Rough figures, taken from calculations and perturbed at random

- monoclinic ZrO2, complex of Ge substituting for Zr and Sr replacing a Zr atom: approximate HSE06 (remark: the host may rearrange around Ge_Zr–Sr_Zr(0)) 0/-2 level below the conduction band minimum 4.1 eV
- wurtzite AlN, first-neighbour pair formed by a single Ga atom replacing Al and the N interstitial: approximate HSE06 depth of the +1/0 level below the CBM 2.92 eV
- HfZrO4 (Pc), F on O's site next to Ta on Hf's site, an ordered alloy: approximate HSE06 (remark: F_O–Ta_Hf(-6) may not be converged; some electrons of F_O–Ta_Hf(-6) may be the host's own; Ta_Hf(-5) may not be converged) complex binding energy for total charge -6 0.83 eV
- zincite (ZnO), one N atom in place of a host O atom next to Na on the Zn sublattice: approximate HSE06 (remark: N_O–Na_Zn(+4) may not be converged) +4/+2 ionization level above the VBM 0.61 eV